# Predictions of a model fitted to DFT for materials that may not exist (not first-principles results)

ML-r²SCAN+rVV10 gives AuHgF3 [P21] an E_form of -1.23 eV per atom. ML-r²SCAN+rVV10 gives La₁₆As₈P₆Pd₂S₃ [P4mm, tetragonal] an E_form of -1.85 eV per atom.